Neural-network predictions for materials that may not exist

According to ML-DFT (r2SCAN), glassy B$_{19}$H$_{39}$Si$_{42}$ (2.175 g/cm3) (remark: a learned potential made the glass) has a DC dielectric constant of 14.

At the ML-DFT (r2SCAN) level, the Rh(C) alloy at 650 K shows a grain boundary segregation free energy of -0.7 eV.

At the ML-hybrid DFT (HSE06) level, rhombohedral AlNdRhIrO$_{6}$ in R3 (remark: 4f levels left out) shows a predicted E$_{gap}$ of 2.8 eV.

According to ML-r²SCAN+rVV10, Mo (110) on top of zircon-type YPO$_{4}$ (100) (remark: this method failed a lab check) has a work of separation W$_{sep}$ of 1.0 J/m².

At the ML-DFT (r2SCAN) level, orthorhombic Pt$_{6}$Zn$_{5}$Ge in Immm shows a formation enthalpy of -0.6 eV atom⁻¹.

At the ML-r²SCAN, quasi-harmonic to first order level, hexagonal Sc$_{5}$Au$_{4}$ in P6$_{3}$/mcm shows a mean linear thermal expansion coefficient at room temperature from r2SCAN of 13 ppm/°C.

At the ML-r²SCAN+U level, rhombohedral CoSi(GaO$_{3}$)$_{2}$ in R-3 (remark: without LO-TO splitting) shows a highest phonon wavenumber at q = 0 (without LO–TO splitting) of 786 1/cm.

At the ML-HSE06 with spin–orbit coupling level, the Ge/In$_{0.75}$Al$_{0.125}$Ga$_{0.125}$As$_{0.0625}$P$_{0.9375}$ interface, (001) orientation, at the in-plane lattice constant of InP (remark: this method failed a lab check) shows a valence-band edge of the first layer above that of the second layer of 1.0 eV.

At the ML-DFT (r2SCAN) level, orthorhombic Cs$_{3}$NaMoAs$_{4}$O$_{15}$ in Ima2 shows an effective mass of a hole (m*$_{h}$) of 13 m_e.

According to ML-DD-RSH-CAM, a V$_{\mathrm{As}}$ center in hexagonal CsSr$_{4}$YAs$_{4}$ in P6$_{3}$/mmc (remark: further charges may be stable) has a (1−/0) level relative to the valence band maximum of 1.8 eV.

According to ML-hybrid DFT (HSE06), monoclinic ordered Cs$_{2.5}$Rb$_{0.5}$InBiSb in C2/m has a predicted E$_{gap}$ of 0.9 eV.

According to ML-r²SCAN+rVV10, the (0001) surface of CsLiCuBi in P-3m1 has an E$_{surf}$ of 0.2 J/m².